Predictions of a model fitted to DFT for possibly hypothetical materials (not first-principles results):

Calculations on rhombohedral GeTe(11-20) with a Mg<sub>2</sub>Ge(110) overlayer with ML-r2SCAN+rVV10 yield a shortest distance across of 2.54 Å.